Approximate values: calculated results with some random noise added.

As for 1L-MoSi2N4/Ru(10-10), the unrelaxed W_sep with approximate r2SCAN+rVV10 comes out at 0.24 J m-2.
The approximate DFT-r2SCAN result for the rigid work of separation of AlSn in contact with Al2O3 (remark: a learned potential made the glass) is about 1.3 J m-2.
In the approximate DFT-r2SCAN description of crystalline Ta3YN4 on amorphous HfO2 with 7 O/nm² between them (remark: a learned potential made the glass), the rigid work of separation is about 4.55 J m-2.
In approximate DFT-r2SCAN, the rigid work of separation associated with crystalline TiV on amorphous ZrO2 (remark: a learned potential made the glass) is 4.37 J m-2.
